Estimated by a model fitted to DFT

1. α-Ti$_{3}$SiC$_{2}$ (10$\bar{1}$2)/bcc Na (100): estimated r²SCAN+rVV10 work of separation 1.15 J/m²
2. Co (0001)–W-terminated W$_{2}$B (001) interface: estimated r²SCAN+rVV10 (remark: this method has passed no lab check, and failed one on pairs that react) work of separation 5.61 J/m²
3. rhombohedral Ni$_{3}$Se$_{2}$ (10$\bar{1}$1)/cubic MgAl$_{2}$O$_{4}$ (100): estimated r²SCAN+rVV10 (remark: this method failed a lab check: work of separation) work of separation 1.16 J/m²
4. Immm V3B4(112) on P21/m MoTe2(001): estimated r²SCAN+rVV10 work of separation 0.95 J/m²
5. cubic TiRu (110)/cubic Mo$_{3}$Si (110): estimated r²SCAN+rVV10 work of separation 4.56 J/m²
6. orthorhombic CaZrO$_{3}$ (010)/tetragonal Sr$_{3}$Ti$_{2}$O$_{7}$ (001): estimated r²SCAN+rVV10 work of separation 2.53 J/m²
7. hexagonal AlB$_{2}$ (0001)/bcc Nb (110): estimated r²SCAN+rVV10 work of separation 5.99 J/m²
8. Al$_{3}$Sc (111)–LiCl (110) interface: estimated r²SCAN+rVV10 (remark: this method failed a lab check: a work of adhesion's change between two substrates) work of separation 0.53 J/m²
9. L12 NbRh$_{3}$ (110)/orthorhombic CsPbBr$_{3}$ (010): estimated r²SCAN+rVV10 (remark: this method failed a lab check: work of separation) work of separation 1.55 J/m²
10. C40 NbGe$_{2}$ (10$\bar{1}$0)/orthorhombic SrSn (010): estimated r²SCAN+rVV10 work of separation 1.63 J/m²
11. δ-NbN (100)/rhombohedral LiRhO$_{2}$ (0001): estimated r²SCAN+rVV10 (remark: this method failed a lab check: work of separation) work of separation 0.87 J/m²
12. P63/mmc MnAs(10-10) on Fddd RuGa2(010): estimated r²SCAN+rVV10 (remark: this method failed a lab check: work of separation) work of separation 2 J/m²